Machine-learning estimates, not calculations

{"compound": "film of PrB6(111) on Ni3Se2(10-11)", "method": "ML-r2SCAN+rVV10", "work of separation [J/m²]": 1.2}
{"compound": "film of As(0001) on SrMg2Sb2(0001)", "method": "ML-r2SCAN+rVV10", "remark": "this method failed a lab check: work of separation", "work of separation [J/m²]": 0.5}
{"compound": "film of MoB2(01-12) on Pt6Si5(001)", "method": "ML-r2SCAN+rVV10", "work of separation [J/m²]": 3.5}
{"compound": "film of RhSi(100) on LuN(100)", "method": "ML-r2SCAN+rVV10", "remark": "this method failed a lab check: work of separation", "work of separation [J/m²]": 2.2}
{"compound": "film of Mg(10-11) on NbRuSb(110)", "method": "ML-r2SCAN+rVV10", "remark": "this method failed a lab check: work of separation", "work of separation [J/m²]": 2.1}
{"compound": "film of Nb2Se3(10-1) on AlF3(01-12)", "method": "ML-r2SCAN+rVV10", "remark": "this method failed a lab check: work of separation", "work of separation [J/m²]": 0.3}
{"compound": "film of TiSb2(101) on Fe3Si(111)", "method": "ML-r2SCAN+rVV10", "work of separation [J/m²]": 3.1}
{"compound": "P6/mmm LaGa2(10-12) on P63/mmc GaS(0001)", "method": "ML-r2SCAN+rVV10", "remark": "this method failed a lab check: work of separation", "work of separation [J/m²]": 0.7}
{"compound": "film of Be(0001) on Zr5Al3C(10-11)", "method": "ML-r2SCAN+rVV10", "work of separation [J/m²]": 3.1}
{"compound": "Ni(111)–scheelite-structured LiYF4(101) interface", "method": "ML-r2SCAN+rVV10", "remark": "this method failed a lab check: a work of adhesion's change between two substrates", "work of separation [J/m²]": 0.5}
{"compound": "CoAl(110)–zircon-structured ScPO4(100) interface", "method": "ML-r2SCAN+rVV10", "remark": "this method failed a lab check: a work of adhesion's change between two substrates", "work of separation [J/m²]": 0.6}
{"compound": "film of TmAu(100) on Nb3Au(110)", "method": "ML-r2SCAN+rVV10", "work of separation [J/m²]": 3.7}